compound, symmetry, case, method, remark, result
tetragonal AlOs₃Si₂, P4/mmm, "neutral V(Al) center, Al-rich growth conditions", ML-DFT-r2SCAN, -, ΔE_f 3.39 eV
amorphous Si83Sc17 oxide, -, -, ML-DFT-r2SCAN, a learned potential made the glass, formation energy E_f -3.02 eV atom⁻¹
Ir(001) on B2O3(01−11) (trigonal boria structure), -, -, ML-r²SCAN+rVV10 with HSE06 band edges, -, n-type Schottky barrier height 4.08 eV
"Ba₀.₅Ca₀.₅HfO₃/SrSnO₃ interface, pseudomorphic on KNbO₃(001)", -, -, an ML model of a dielectric-dependent hybrid + spin-orbit coupling, this method failed a lab check, CBO (SrSnO₃ − Ba₀.₅Ca₀.₅HfO₃) -1.76 eV
trigonal SnCr₂AlLa₁₂, P31m, -, ML-DFT-r2SCAN, -, shear elastic modulus 16.4 GPa
a-Te₀.₅₅Se₀.₃₄Si₀.₀₆Ge₀.₀₅, -, -, ML-r²SCAN+rVV10, a learned potential made the glass, ΔE_f 0.00 eV atom⁻¹
RbGdCdSe3, Cmcm, -, ML-r²SCAN+rVV10, -, bulk modulus 26.6 GPa
rhombohedral KSeH(11-20) slab, R3m, -, ML-r²SCAN+rVV10, -, IP 4.65 eV
tetragonal ZrLiGe(001) slab, P4/nmm, -, ML-DFT-r2SCAN, -, ΔE_CH₃* (r2SCAN) 0.61 eV
amorphous Zr56Ta28Al16 oxide, -, -, ML-DFT-r2SCAN, a learned potential made the glass, dielectric constant κ (static) 19.9
monoclinic AuNiHoTbC₄(13-5) slab, C2/m, -, ML-DFT-r2SCAN, -, electron work function 3.44 eV
single-layer PdS₂ contacted by Co(10-10), -, -, ML-r²SCAN+rVV10, -, unrelaxed work of adhesion 2.86 J/m^2
tetragonal Al₇PtSr₂, P-4m2, -, ML-DFT-r2SCAN, -, ΔH_f -0.45 eV atom⁻¹
TaPt3 on SiGe(110), -, -, ML-r²SCAN with HSE06 band edges, this method failed a lab check, n-type Schottky barrier height 0.75 eV
triclinic AgZr₁₄IO₃₂, P-1, -, ML-DFT-r2SCAN, -, ΔH_f -3.28 eV atom⁻¹
a-Ti₀.₇Zr₀.₃O₂ gate dielectric on 4H-SiC, -, -, ML-r²SCAN with hybrid band edges, a learned potential made the glass; this method failed a lab check, conduction-edge offset (Ti₀.₇Zr₀.₃O₂ relative to 4H-SiC) -0.32 eV
hexagonal Ti₃Zr₃TeSi₂, P-62m, -, ML-DFT-r2SCAN, -, intraband plasma frequency 1.87 eV
Cs10Si4Te3, R3m, -, ML-DFT-r2SCAN, -, shear elastic modulus 4.51 GPa
Ba(110) on TaN-ended TaN(0001) (ε-TaN structure), -, -, ML-r²SCAN+rVV10, this method failed a lab check, separation work 2.37 J/m^2
ScCuSe2, P21/c, -, "ML-HSE06 with spin-orbit coupling where it matters, averaged at 300 K, over all directions", -, avg. m_h* at the HSE06 level 0.54 m₀
Cu2Se3, Fdd2, (130) surface, ML-DFT-r2SCAN, -, electron work function 5.28 eV
tetragonal W₂Cs₃N₅, I4₁, -, ML-DFT-r2SCAN, -, ΔH_f -0.63 eV atom⁻¹
a-Zn₀.₈₅Ge₀.₀₈Te₀.₀₇Ox, -, -, ML-r²SCAN+rVV10, a learned potential made the glass, E 84 GPa
a-Ti₀.₆₄La₀.₂₆Ba₀.₁Ox, -, -, ML-r²SCAN with HSE06's shift, a learned potential made the glass; this method failed a lab check, predicted Tauc optical gap 4.38 eV